ML-r2SCAN+rVV10 with HSE06 band edges predicts that N replacing S in P-copper(I) tetrathiomolybdate (remark: further charges may be stable) has a trap level E_t − E_v (-/0) of 0.87 eV.
ML-r2SCAN+rVV10 gives Sn₃Cd₂Tl₄Ca₂Se₁₁ (Pmn2₁, No. 31) an electron effective mass of 0.41 m₀.
an ML model of a dielectric-dependent hybrid with spin–orbit coupling predicts that Ba0.5Sr0.5ZrO3/PbZrO3 on PbSnO3(001) (remark: this method failed a lab check) has an electron barrier from the first layer into the second layer of -0.85 eV.
ML-r2SCAN+rVV10 predicts that 1L-TiS₃ contacted by TaN (100) has a W_ad (unrelaxed) of 3.84 J/m2.
ML-r2SCAN+rVV10 predicts that Ga₂SiSbAs (Imm2, No. 44) has an enthalpy of formation of -0.19 eV atom⁻¹.
ML-HSE06 gives the WMoC₉S₁₀ (012) surface (P1, No. 1) (from the bulk band edges) an ionization potential of 5.72 eV.
ML-HSE06 with spin–orbit coupling gives the interface of In₀.₈₁₂₅Al₀.₁₈₇₅As with InP grown on Ge(110) (remark: this method failed a lab check) an electron barrier from the first layer into the second layer of 0.20 eV.
ML-r2SCAN+rVV10 gives Nb(110) on Li2SiO3(100) (lithium metasilicate structure) (remark: this method failed a lab check) a work of separation of 0.74 J/m2.